These notes report only estimates from a machine-learned model of what the named methods would give, not calculations or measurements. Some random noise has been added.

For the P–As complex (P_O–As_O) in o-hafnium(IV) oxide (Pca21), estimated DFT-HSE06 gives the binding energy (positive if they attract) (between neutral defects) as 0.6 eV.
Estimated DFT-r2SCAN predicts the dopant segregation energy (positive if the dopant prefers the semiconductor interior to every interface site) for an extra sulfur atom between lattice sites at the interface that Si (110) forms with W (remark: an idealized interface) to be about -1.7 eV.
Estimated DFT-HSE06 predicts the binding energy of the complex (neutral pair from neutral constituents, positive if bound) for C on N's site next to Ga on B's site in BN (F-43m) to be 0.7 eV.
If estimated DFT-HSE06 is used for a Liᵢ-Re_Si pair in diamond cubic elemental silicon, the resulting E_bind for neutral pair from neutral constituents (energy cost of separating the pair) is 1.59 eV.
For one indium atom in place of a host Ge atom sitting between the TaSi2 (CrSi2 type) film and the Ge (111) surface (remark: an idealized interface), the segregation energy (final minus initial energy as the dopant leaves the semiconductor interior for the best interface site) expected from estimated DFT-r2SCAN is -0.3 eV.
What does estimated DFT-HSE06 give for the interstitial detachment energy (cost of moving the added interstitial far from the cluster, all species neutral) of the silver interstitial bound to the Zn3V complex in diamond-cubic Ge? 3.0 eV.
In this work, the segregation energy per dopant atom for the YSb/Si (100) interface with iron at an interstitial site (remark: an idealized interface) at the estimated DFT-r2SCAN level is -1.4 eV.
The estimated DFT-r2SCAN prediction for the separation energy per unit area (after relaxation, impurity kept on the side that minimizes the energy) of the Ag (001)/Ti2N (101) (anti-rutile type) interface with nitrogen at 1/3 monolayer coverage (remark: not checked against measurements) is 1.93 J/m².
